Surrogate-model predictions for materials that may not exist (not calculations)

compound; space group; case; method; remark; result
Y(0001)/SrHfO₃(001) interface; -; -; ML-r2SCAN+rVV10 with HSE06 band edges; -; electron Schottky barrier 0.88 eV
NiPd₅As₄(1 0 1̄) slab; C2/m; -; an ML model of the study of adsorption in HSE06+D4 (starting from r2SCAN's structures); -; adsorption energy E_ads of NH₃ calculated using HSE06 with the D4 dispersion correction -0.76 eV
Ba₇SbSe₅; Cmcm; -; ML-r2SCAN+rVV10; -; estimated band-gap energy 0.00 eV
OsSi on amorphous HfO2; -; -; ML-r2SCAN; "a learned potential made the glass; this method failed a lab check"; metal gate effective work function 4.00 eV
C26F32Cl2Ag4NiO2; P-1; -; ML-r2SCAN+rVV10; -; effective mass of a hole (m*_h) 8.6 mₑ
Cs₂SnCl₆; Fm3̄m; at 300 K; ML-r2SCAN+rVV10; -; k_L (no isotope scattering) 0.75 W m⁻¹ K⁻¹
Au(111)/Li₂CO₃(001) interface; -; -; ML-r2SCAN+rVV10 with HSE06 band edges; -; electron Schottky barrier 4.66 eV
Ca2ZnCd4Sn; Pmn21; -; ML-r2SCAN; -; unscreened plasma frequency 3.49 eV